Machine-learning estimates, not calculations

When CaMg2N2(10-11) on top of InSe(0001) [P-6m2] is calculated with estimated r2SCAN+rVV10, the work of separation is 0.44 J/m².